1. Ag5BaI7(010) surface [Cmcm]: ML-r2SCAN+rVV10 surface energy γ 0.24 J m⁻²